Estimated by a model fitted to DFT

Crystal; Case; Functional; Migration barrier [eV]
4H-silicon carbide; Ta–vacancy pair moving on the Si sublattice, charge state -1; surrogate HSE06; 4.48